1. barium lutetium oxide (BaLuO₃) in #221: ML-DFT-HSE06 predicted E_g 0.0 eV
2. zirconium nitride (Zr₁₁N₁₂) in #2, (211) facet: ML-DFT-r2SCAN WF 2.2 eV
3. Si(001) covered by ZrRuSi: ML-DFT-r2SCAN interfacial energy γ 1.1 J m-2
4. strontium chromium oxide (SrCr₂O₄) in #11: ML-r2SCAN+U hole effective mass 5 mₑ
5. Zr4SeS3 in Pnma: ML-DFT-r2SCAN (remark: without LO-TO splitting) maximum zone-center phonon frequency (no LO-TO splitting) 347 cm^-1
6. Zn₄SiAg₈Ge₃Se₁₆ in #121: ML-DFT-r2SCAN elastic shear modulus 17 GPa
7. glassy Hf₂₀.₂Al₉.₂La₃.₉Si₂.₁O₆₄.₅: ML-r2SCAN+rVV10 (remark: a learned potential made the glass) tensile modulus 133 GPa
8. Pd(001) on a N-ended tungsten carbide-type TaN(10−12) substrate: ML-r2SCAN+rVV10 (remark: this method failed a lab check) interface separation energy 2.5 J m-2